These calculated values have been blurred a little, so none is exact

We ran approximate HSE06 on the C_O-Cu_i complex in monoclinic HfO2 (remark: a level of C_O–Cu_i may be missing) and found that its transition level above valence band (0/-1) is 2.94 eV.